Estimated by a model fitted to DFT

With ML-r2SCAN+rVV10, we obtain for Pt(111) in contact with CaWO4(112) (remark: this method failed a lab check: a work of adhesion's change between two substrates) a work of separation of 0.75 J/m². With ML-r2SCAN+rVV10, we obtain for I41/amd Mg2NF(001) on F-43m AlAs(110) a work of separation of 0.72 J/m². With ML-r2SCAN+rVV10, we obtain for Im-3m Fe(110) on Fd-3m Ti2C(110) a work of separation of 3.65 J/m². Calculations on cubic Mg2Ge(111) on β-ZrMo2O8(20-1) with ML-r2SCAN+rVV10 yield a work of separation of 1.16 J/m². With ML-r2SCAN+rVV10, we obtain for Os(0001) in contact with MoSi2(001) (remark: this method has passed no lab check, and failed one on pairs that react) a work of separation of 4.74 J/m². With ML-r2SCAN+rVV10, we obtain for hexagonal WN(10-10) on orthorhombic FeP2(001) (remark: this method failed a lab check: work of separation) a work of separation of 2.1 J/m². With ML-r2SCAN+rVV10, we obtain for Sc(0001) on SrMoO3(110) (cubic perovskite structure) (remark: this method has passed no lab check, and failed one on pairs that react) a work of separation of 3.33 J/m². Calculations on hexagonal Ru(0001) on hexagonal ZrNi3(0001) with ML-r2SCAN+rVV10 yield a work of separation of 5.16 J/m². Calculations on orthorhombic Cu2GeTe3(010) on hexagonal ZnS(10-10) [4H polytype] with ML-r2SCAN+rVV10 (remark: this method failed a lab check: work of separation) yield a work of separation of 0.44 J/m². Calculations on cubic Ti2C(111) on hexagonal Tb(0001) with ML-r2SCAN+rVV10 yield a work of separation of 3.41 J/m². Calculations on ε-GaSe(0001) on rhombohedral YI3(0001) with ML-r2SCAN+rVV10 yield a work of separation of 0.19 J/m². Calculations on hexagonal Co(10-11) on hexagonal YSi2(10-11) with ML-r2SCAN+rVV10 yield a work of separation of 3.31 J/m².